Wherever a method is named below, the value is a machine-learned estimate of what it would give, not a calculation or measurement. Some random noise has been added.

The table lists the ML-estimated HSE06 E_bind for neutral pair from neutral constituents (energy released on pairing) for Mg on Ge's site next to Sb on O's site in alpha-quartz GeO2 (P3121) as 5.3 eV.
Entry for a complex of Si incorporated on the S sublattice and B incorporated on the Mo sublattice in 2H-MoS2: ML-estimated HSE06 binding energy (positive if they attract) (between neutral defects) = 1.6 eV.
The ML-estimated HSE06 result for the pairing energy (isolated defects minus complex) for neutral pair from neutral constituents of a nearest-neighbor Cr_i–Vac_Zn pair in ZnSe (zinc(II) selenide) is 5.06 eV.
Applied to S on O's site next to interstitial Zr in monoclinic ZrO2 (P21/c), ML-estimated HSE06 gives the complex binding energy for neutral defects (positive means attraction) as 0.5 eV.
When copper replacing boron paired with a nitrogen monovacancy in zinc-blende boron nitride is treated with ML-estimated HSE06, the complex binding energy for neutral defects (positive if bound) is about 6.4 eV.
Method: ML-estimated HSE06; property: binding energy E<sub>b</sub> for neutral pair from neutral constituents (energy released on pairing); structure: the F-vacancy pair (F<sub>i</sub>–V<sub>Se</sub>) in 2H-WSe<sub>2</sub> (P6<sub>3</sub>/mmc, no. 194); value: 3.1 eV.
This section concerns a carbon interstitial adjacent to an oxygen-site vacancy in tetragonal GeO2, whose E_bind (energy released on pairing) for neutral defects in ML-estimated HSE06 is about 3.1 eV.
Note on single-layer MoSe2 with one B atom adsorbed on the sheet sitting right next to substitutional Si on the Se site: complex binding energy (sum of the two neutral formation energies minus that of the neutral pair) with ML-estimated HSE06 is about 2.1 eV.
Turning to B substituting for Zn paired with Sr substituting for Zn in zinc blende ZnSe (F-43m, cubic), the ML-estimated HSE06 binding energy (positive if they attract) (between neutral defects) amounts to about 0.98 eV.
Q: What is the ML-estimated HSE06 pairing energy (energy cost of separating the pair) for neutral pair from neutral constituents for C on Ga's site next to interstitial Na in CuAu-I ordered InGaAs2 (P-4m2, an ordered alloy)? A: about 0.6 eV.
The value we adopt for the ML-estimated HSE06 pair binding energy (neutral pair from neutral constituents, energy released on pairing) of the niobium–nitrogen complex (Nb_Zn–N_i) in ZnTe is 4.7 eV.
Next is interstitial manganese neighboring an antimony atom occupying a zinc lattice site in zinc telluride, where ML-estimated HSE06 puts the binding energy E_b for neutral pair from neutral constituents (positive if bound) at 1.64 eV.
